Properties predicted by machine learning for known or invented materials (not first-principles results).

crystal; symmetry; case; method; remark; result
bilayer of RhNiTe4; -; -; ML-r2SCAN+rVV10; this method failed a lab check; work of adhesion (Wad) 0.743 J/m^2
Ba6Rh; Pnma; (120) surface; ML-r2SCAN meta-GGA; -; Ead of H using r²SCAN -0.75 eV
TlW on amorphous ZrO2 with 4.5 O/nm² between them; -; -; ML-r2SCAN meta-GGA; "a learned potential made the glass; this method failed a lab check"; Φm,eff 4.43 eV
La7Ta7Al2O31; P21/c; interstitial Ta; ML-DD-RSH-CAM; further charges may be stable; (0/+1) thermodynamic transition level above the valence band edge 5.26 eV
TcNi3AsP; C2; (11-1) surface; ML-r2SCAN meta-GGA; -; surface energy σ 1.42 J/m^2
amorphous iron-hafnium-boron-tellurium (81 at.% Fe, 7 at.% Hf, 6 at.% B and 6 at.% Te); -; -; ML-r2SCAN meta-GGA; a learned potential made the glass; formation energy relative to the pure elements 0.06 eV/atom
γ-orthorhombic B; -; -; ML-r2SCAN meta-GGA; -; static εr 14.2
hexagonal Ge; #194; dilute Ru impurity; ML-r2SCAN+rVV10; -; enthalpy of dissolution of the solute from its elemental form 1.23 eV
Fm-3m HfO2 (110)/Fm-3m CaF2 (110) stack; -; -; ML-r2SCAN+rVV10 with HSE06 band edges; -; VBM of HfO2 relative to CaF2 3.30 eV
trigonal Ba2Mg6ZnCd3S12; #143; -; ML-r2SCAN meta-GGA; -; high-frequency dielectric constant ε∞ 4.53
fcc Al; -; dilute Si impurity; ML-r2SCAN meta-GGA; -; enthalpy of dissolution of the solute from its elemental form 0.66 eV
amorphous Mg27.7Si10.5Ta3.8O58.1; -; -; ML-r2SCAN+rVV10; a learned potential made the glass; volumetric mass density 3.67 g/cc
tetragonal Y5ZrCo4; #123; (001) facet; ML-RPBE; -; DFT (RPBE) adsorption energy for O* -2.92 eV
tetragonal TlNdMo2O8; #126; -; ML-r2SCAN meta-GGA; -; r2SCAN-calculated ε_inf 3.92
Fe6WO12; P-1; temperature: 300; ML-r2SCAN meta-GGA; -; κL (avg., isotopically pure, 300 K, r2SCAN-BTE) 4.1 W/(m·K)
monoclinic Pu2BeSi3; #5; -; ML-r2SCAN meta-GGA; -; ΔEf -0.55 eV/atom